crystal; space group; system; functional; remark; result
a-Zr0.7Hf0.04B0.26; -; -; ML-DFT (r2SCAN); a learned potential made the glass; mass density 6.6 g/cc
PdCdF6(0001) surface; R-3; from the bulk band edges; ML-r2SCAN+U; -; ionization energy 10.2 eV
Bi2GeTe4(0001) (R-3m) with a Mg2Si(110) (Fm-3m) overlayer; -; -; ML-r2SCAN+rVV10; this method failed a lab check; interface separation energy 0.5 J m⁻²
Ca2Hf2Si3W2; P1; (010) surface; ML-DFT (r2SCAN); -; γ_surf 1.3 J m⁻²
interface between crystalline NbAlN2 and amorphous ZrO2; -; -; ML-DFT (r2SCAN); "a learned potential made the glass; this method failed a lab check"; WF_eff 3.8 eV
SnIn3Ba2; Cm; -; ML-DFT (r2SCAN); -; formation energy -0.6 eV atom⁻¹
Be3HgS4; P4/mcc; -; ML-DFT (r2SCAN); -; predicted energy gap 2.1 eV
amorphous Sn35Ge16Si19Te30; -; -; ML-r2SCAN+rVV10; a learned potential made the glass; mass density 5.3 g/cc
swedenborgite Be4NaSbO7(10-10) surface; -; from the bulk band edges; ML-hybrid DFT (HSE06); -; ionization energy 8.1 eV
TlK3F4; Cc; -; ML-DFT (r2SCAN); -; formation energy -2.6 eV atom⁻¹
BaMg2As2(0001) (P-3m1) with a LaPt2(110) (Fd-3m) overlayer; -; -; ML-r2SCAN+rVV10; this method failed a lab check; interface separation energy 1.8 J m⁻²
CaZn2As2O8; Pbca; V(O)^{0} defect, O-rich growth conditions; ML-DFT (r2SCAN); -; E_form 2.4 eV